Provenance: each value below was estimated by a machine-learned model emulating the named method, and none was calculated or measured. Some random noise has been added.

For the Pd_Ge substitutional defect adjacent to interstitial Al in germanium (remark: all defects neutral), the surrogate HSE06 defect-pair binding energy is about 2.85 eV.
The surrogate HSE06 number for the binding energy (cost of moving the two defects far apart, all species neutral) of the nearest-neighbour pair of one H atom in an interstitial position and Re on a host lattice site in germanium is 1.96 eV.
Note that the surrogate HSE06 total binding energy for a complex of one vacancy and two Ga and one In on adjoining lattice sites in germanium (remark: all defects neutral) is about 2.55 eV.
Checked the surrogate HSE06 defect binding energy (pair and separate parts all uncharged, positive means bound) for the 1NN complex of the La_Ge substitutional defect with Zr occupying one Si site in SiGe, ordered as zinc blende (the real alloy is random) and got about 2.5 eV.
Here the pair binding energy (neutral charge states, negative if unbound) for Cd on the Si sublattice as a nearest neighbour of the Zr_i defect in Si is given by surrogate HSE06 as 2.4 eV.
For the pairwise binding energy of a single Fe interstitial directly beside substitutional B on the Ge site in germanium (remark: all defects neutral), surrogate HSE06 yields about 1.37 eV.
In the surrogate HSE06 description of the nearest-neighbour configuration of Nb occupying one Si site and Au substituting for Si in SiGe, ordered as zinc blende (the real alloy is random) (remark: all defects neutral), the pairwise binding energy is about 1.3 eV.
In the surrogate HSE06 description of a defect pair in SiGe, ordered as zinc blende (the real alloy is random) with one vanadium atom in an interstitial position next to the Pd_Ge substitutional defect, the binding energy (separated minus paired, all defects neutral) is about 2.0 eV.
We consider the nearest-neighbour pair of Co on the Ge sublattice and substitutional Ca on the Ge site in Ge (Fd-3m), for which the surrogate HSE06 pair dissociation energy (energy needed to split the neutral pair into isolated neutral defects) is about 1.7 eV.
If surrogate HSE06 is used for substitutional Re on the Ge site as a nearest neighbour of interstitial Hf in SiGe, ordered as zinc blende (the real alloy is random), the resulting pair binding energy (neutral charge states, negative if unbound) is 2.39 eV.
According to surrogate HSE06, the total binding energy (energy released on assembling the neutral cluster from isolated neutral defects) for a cluster of three Bi and one Zn substituted next to a vacancy in germanium equals about 5.9 eV.
